Approximate values: calculated results with some random noise added.

We report the approximate r2SCAN meta-GGA relative energy of the most stable configuration found at 4.09 Å separation (q = -1, closest pair set to zero) for the N_O–Ti_Hf pair in ZrHfO4 (Pc, an ordered alloy) as about 0.17 eV.
When a-Hf0.50Si0.50/Si (contact sample 1, dopant: Sb_Si, plane 4, site 2, NN: 4 Si) is treated with approximate r²SCAN (VASP, relaxed), the segregation energy E_seg from the bulk is about -0.38 eV.
In approximate r²SCAN (VASP, unrelaxed, k points: 4, spin orbit: False), the change in electron Schottky barrier height associated with Sn for Si in plane 2 (site 1, with 4 Si as neighbours) at a contact of amorphous Mo0.33Si0.67 on Si, sample 2 is 0.0 eV.
Result for the Ca_Al–Ca_Al pair in sapphire (Al2O3) (remark: the host may rearrange around Ca_Al–Ca_Al(+2)), approximate r2SCAN meta-GGA level, binding energy Eb (Ca_Al^{1+} + Ca_Al^{1+} ⇌ (Ca_Al–Ca_Al)^{2+}, isolated defects minus complex): -0.40 eV.
Method: approximate r²SCAN+rVV10 with HSE06 band edges; property: valence band discontinuity ΔEv (positive if higher in the bottom layer); structure: 1L-HfSeS/1L-ZrSeS (remark: this method failed a lab check: barrier for holes); value: 0.0 eV.
The entry for O as an interstitial at the interface of Si0.5Ge0.5 on Ge(001) (0.78×10¹⁴ per cm²) (remark: the alloy is an ordered stand-in) records the approximate r2SCAN meta-GGA band line-up shift (Si0.5Ge0.5 minus Ge) as 0.04 eV.
In the case of La on Sr's site next to a vacancy of Ti in tetragonal SrTiO3 (I4/mcm) (remark: sensitive to the host's soft mode; the perfect host can distort, which the reference lacks; the host may rearrange around La_Sr–v_Ti(0); La_Sr–v_Ti can rearrange into a lower defect; the host may rearrange around v_Ti(0); v_Ti can rearrange into a lower defect), the binding energy Eb (neutral pair from neutral constituents, isolated defects minus complex) from approximate HSE06 hybrid DFT is about 1.67 eV.
Next is Cl_i at the AlN/GaN(0001) heterointerface (2.85×10¹⁴ per cm²), where approximate r2SCAN meta-GGA puts the E(solute at interface) − E(solute in bulk GaN) at about -0.23 eV.
Approximate r²SCAN with HSE06 band edges predicts the Schottky barrier height for holes for the GaAs(001)–YAg interface (remark: this method failed its lab check) to be about 0.98 eV.
[approximate r²SCAN+rVV10 with HSE06 band edges] The Schottky barrier height for holes for a film of Nb2C(100) on tetragonal ZrO2(001) (remark: this method failed a lab check: a barrier's change between two metals on one substrate) is 3.8 eV.
We report the approximate r²SCAN+rVV10 interfacial work of separation for Ag(001) on NaF(110) (rock salt structure) (remark: this method failed a lab check: a work of adhesion's change between two substrates) as 0.8 J/m².
Approximate r²SCAN+rVV10 with HSE06 band edges predicts the conduction band discontinuity ΔEc (positive if higher in the top layer) for 1L-antimonene/1L-HgI2 to be 0.0 eV.
Within approximate r2SCAN meta-GGA, the migration barrier height along [1 0 1] for interstitial Ti diffusion in monoclinic HfO2 (P2_1/c, q = +2) (remark: If the spin changes on the way, to 2 unpaired electrons, the barrier in r2SCAN could be as low as 2.66 eV; If the spin changes on the way, to 2 unpaired electrons, the barrier in HSE06 could be as low as 2.61 eV) comes to about 3.17 eV.
The approximate HSE06 hybrid DFT value of the binding energy Eb (B_Si^{1-} + Si_i^{0} ⇌ (B_Si–Si_i)^{1-}, isolated defects minus complex) for the B_Si–Si_i pair in Si is 0.52 eV.
The approximate r2SCAN meta-GGA value of the energy at the top of the highest solute-atom jump for Cu migration by the vacancy mechanism in Ir (Fm-3m, fcc, on Ir's site, paired with a vacancy of Ir) is about 0.76 eV.
With approximate HSE06 with spin–orbit coupling, the change in electron Schottky barrier height for In for Si in plane 2 (site 1, with 4 Si as neighbours) at a contact of amorphous Ti0.62Si0.38 on Si, sample 1 is about 0.26 eV.
For a film of hexagonal La(0001) on PbSe(111) (remark: this method failed a lab check: a barrier's change between two metals on one substrate), the Schottky barrier height for holes at the approximate r²SCAN+rVV10 with HSE06 band edges level of theory is about 1.28 eV.
